# Predictions of a model fitted to DFT for possibly hypothetical materials (not first-principles results)

According to ML-r2SCAN meta-GGA, Ti2GeO6 (Pnnm) has a lattice contribution to the thermal conductivity at 300 K (directional average, single isotope per element, r2SCAN + BTE) of 7.1 W/m·K.
According to ML-r2SCAN+rVV10, CaAsN (C2/m, #12) has an estimated Eg of 0.00 eV.